Surrogate-model predictions

{"formula": "Ag(100) [Fm-3m] on a TaMoN(001) [P4/nmm] substrate", "xc": "estimated r²SCAN+rVV10", "work of separation (WoS) [J m⁻²]": 1.57}
{"formula": "Pm-3m PrCd(110) on Fm-3m Pd(100)", "xc": "estimated r²SCAN+rVV10", "work of separation (WoS) [J m⁻²]": 3.99}
{"formula": "Pb(001)/NbSi2(11−21) stack", "xc": "estimated r²SCAN+rVV10", "remark": "this method has passed no lab check, and failed one on pairs that react", "interfacial cleavage energy [J m⁻²]": 1.44}
{"formula": "P-3m1 CaMg2N2(0001) on C2/c Y2SiO5(10-1)", "xc": "estimated r²SCAN+rVV10", "work of separation (WoS) [J m⁻²]": 1.39}
{"formula": "Ti2GaN(0001) [P63/mmc] on a Sr2SnS4(100) [Ama2] substrate", "xc": "estimated r²SCAN+rVV10", "remark": "this method failed a lab check: work of separation", "work of separation (WoS) [J m⁻²]": 2.83}
{"formula": "Fd-3m TiW(111) [bcc (111)] on Im-3m Mo(110)", "xc": "estimated r²SCAN+rVV10", "work of separation (WoS) [J m⁻²]": 4.81}
{"formula": "Ti3Al(20-21) [P63/mmc] on a ZrH2(101) [I4/mmm] substrate", "xc": "estimated r²SCAN+rVV10", "work of separation (WoS) [J m⁻²]": 2.82}
{"formula": "YSi2(11-20) [P6/mmm] on a RbSmO2(0001) [R-3m] substrate", "xc": "estimated r²SCAN+rVV10", "remark": "this method failed a lab check: work of separation", "work of separation (WoS) [J m⁻²]": 0.34}
{"formula": "Zn(0001) [P63/mmc] on a Zr5Si3(10-10) [P63/mcm] substrate", "xc": "estimated r²SCAN+rVV10", "work of separation (WoS) [J m⁻²]": 2.94}
{"formula": "Ca4Bi2O(001) [I4/mmm] on a Ca2Ta2O7(100) [Fd-3m] substrate", "xc": "estimated r²SCAN+rVV10", "work of separation (WoS) [J m⁻²]": 0.98}
{"formula": "C(0001) [P63/mmc] on a MgAg(111) [Pm-3m] substrate", "xc": "estimated r²SCAN+rVV10", "work of separation (WoS) [J m⁻²]": 0.65}
{"formula": "Hf2Si(211) [I4/mcm] on a Sc3InN(111) [Pm-3m] substrate", "xc": "estimated r²SCAN+rVV10", "work of separation (WoS) [J m⁻²]": 3.05}
{"formula": "NbGa3(101) [I4/mmm] on a TmMg(100) [Pm-3m] substrate", "xc": "estimated r²SCAN+rVV10", "work of separation (WoS) [J m⁻²]": 3.09}
{"formula": "TaP(001) [I41md] on a CdTe(110) [F-43m] substrate", "xc": "estimated r²SCAN+rVV10", "remark": "this method failed a lab check: work of separation", "work of separation (WoS) [J m⁻²]": 2.08}
{"formula": "I4/mmm Gd2BiO2(103) on I-4 Ni3P(110)", "xc": "estimated r²SCAN+rVV10", "work of separation (WoS) [J m⁻²]": 1.46}
{"formula": "Sr(001)/Ta2B(101) stack", "xc": "estimated r²SCAN+rVV10", "remark": "this method has passed no lab check, and failed one on pairs that react", "interfacial cleavage energy [J m⁻²]": 1.87}
{"formula": "YGe(010) [Cmcm] on a V(110) [Im-3m] substrate", "xc": "estimated r²SCAN+rVV10", "work of separation (WoS) [J m⁻²]": 3.57}
{"formula": "MoC(10-10) [P-6m2] on a ScNiSb(110) [F-43m] substrate", "xc": "estimated r²SCAN+rVV10", "remark": "this method failed a lab check: work of separation", "work of separation (WoS) [J m⁻²]": 3.1}
{"formula": "Pnma Sr3SiO(100) on Cmcm Al2TiO5(010)", "xc": "estimated r²SCAN+rVV10", "work of separation (WoS) [J m⁻²]": 1.15}
{"formula": "KNO3(11-20) [R3m] on a CaMg2As2(10-11) [P-3m1] substrate", "xc": "estimated r²SCAN+rVV10", "work of separation (WoS) [J m⁻²]": 0.49}
{"formula": "P4/mcc NbTe4(110) on Pm-3m AuZn(110)", "xc": "estimated r²SCAN+rVV10", "work of separation (WoS) [J m⁻²]": 0.78}
{"formula": "Pd(111) [Fm-3m] on a LaCuOSe(101) [P4/nmm] substrate", "xc": "estimated r²SCAN+rVV10", "remark": "this method failed a lab check: work of separation", "work of separation (WoS) [J m⁻²]": 1.74}
{"formula": "ZrPtGe(100) [Pnma] on a Zr3Ge(100) [P42/n] substrate", "xc": "estimated r²SCAN+rVV10", "work of separation (WoS) [J m⁻²]": 3.49}
{"formula": "Pm-3m YPt3(111) on P-62m Pt2Ge(11-21)", "xc": "estimated r²SCAN+rVV10", "work of separation (WoS) [J m⁻²]": 3.1}
{"formula": "SrPd2(111) [Fd-3m] on a Nb2O5(100) [C2/c] substrate", "xc": "estimated r²SCAN+rVV10", "remark": "this method failed a lab check: work of separation", "work of separation (WoS) [J m⁻²]": 1.52}
{"formula": "AcH2(111) [Fm-3m] on a TiB(001) [Pnma] substrate", "xc": "estimated r²SCAN+rVV10", "work of separation (WoS) [J m⁻²]": 1.91}
{"formula": "InN(10-10) [P63mc] on a CaGa4O7(20-1) [C2/c] substrate", "xc": "estimated r²SCAN+rVV10", "work of separation (WoS) [J m⁻²]": 1.6}
{"formula": "Pd7Se2(100) [P21/c] on a NdCd(111) [Pm-3m] substrate", "xc": "estimated r²SCAN+rVV10", "work of separation (WoS) [J m⁻²]": 3.69}
{"formula": "Co2MnSn(100) [Fm-3m] on a KLaO2(10-14) [R-3m] substrate", "xc": "estimated r²SCAN+rVV10", "remark": "this method failed a lab check: work of separation", "work of separation (WoS) [J m⁻²]": 1.28}
{"formula": "Na(110)/O-ended PdCoO2(0001) stack", "xc": "estimated r²SCAN+rVV10", "remark": "this method has passed no lab check, and failed one on pairs that react", "interfacial cleavage energy [J m⁻²]": 3.39}
{"formula": "SnO2(101) [P42/mnm] on a KLaTe2(01-12) [R-3m] substrate", "xc": "estimated r²SCAN+rVV10", "work of separation (WoS) [J m⁻²]": 1.37}
{"formula": "TaN(10-11) [P-6m2] on a Ba3Nb2O8(0001) [R-3m] substrate", "xc": "estimated r²SCAN+rVV10", "remark": "this method failed a lab check: work of separation", "work of separation (WoS) [J m⁻²]": 1.25}